* amorphous Al65Ba15Ni12Zr8 oxide: ML-r2SCAN+rVV10 (remark: a learned potential made the glass) Young's modulus (Y) 101 GPa
* film of tetragonal NbPd3 (001) on tetragonal LuVO4 (100): ML-r2SCAN+rVV10 (remark: this method failed a lab check) W_sep 1.95 J/m^2
* Sr4AlGa3Pt4 (C2/m), neutral Al vacancy, Al-rich: ML-DFT (r2SCAN) defect formation enthalpy ΔH_f 1.96 eV
* Li2SrTiO4 (No. 121): ML-DFT (r2SCAN) isotropic average of the lattice thermal conductivity tensor at room temperature without isotopic disorder (phonon Boltzmann equation, r2SCAN meta-GGA) 5.3 W m-1 K-1